Estimates for ideal, clean interfaces

| compound | functional | remark | W_sep [J m⁻²] |
|---|---|---|---|
| Li(110) bonded to Ta2O5(100) | ML-r2SCAN+rVV10 | this method failed a lab check: a work of adhesion's change between two substrates | 1.6 |
| Hf5Ge3(10-10) [P6_3/mcm] on a GaAs(100) [F-43m] substrate | ML-r2SCAN+rVV10 | this method failed a lab check: work of separation | 2.8 |
| CuAl2(211) [I4/mcm] on a CsPbCl3(100) [Pm-3m] substrate | ML-r2SCAN+rVV10 | this method failed a lab check: work of separation | 0.6 |
| Ba(110) bonded to β-gallia-type Ga2O3(100) | ML-r2SCAN+rVV10 | this method failed a lab check: a work of adhesion's change between two substrates | 1.2 |
| NbP(103) [I4_1md] on a K(100) [Im-3m] substrate | ML-r2SCAN+rVV10 | - | 1.1 |
| Nb4N5(100) [I4/m] on an Ag2GeO3(010) [P2_12_12_1] substrate | ML-r2SCAN+rVV10 | this method failed a lab check: work of separation | 2.5 |
| Ti6Ge5(010) [Ibam] on a CoB(210) [Pnma] substrate | ML-r2SCAN+rVV10 | - | 3 |
| Sr2PdO3(001) [Immm] on a La2O3(01-11) [P-3m1] substrate | ML-r2SCAN+rVV10 | - | 1 |
| LaPt2(100) [Fd-3m] on a LaS(100) [Fm-3m] substrate | ML-r2SCAN+rVV10 | - | 1.7 |
| TmAu(110) [Pm-3m] on a Mo2GaC(10-12) [P6_3/mmc] substrate | ML-r2SCAN+rVV10 | - | 2.9 |
| MgBe2N2(0001) [P-3m1] on a SrMnO3(111) [Pm-3m] substrate | ML-r2SCAN+rVV10 | - | 1.3 |
| Pm-3m TbHg(100) on R-3m B6P(10-11) | ML-r2SCAN+rVV10 | this method failed a lab check: work of separation | 3.6 |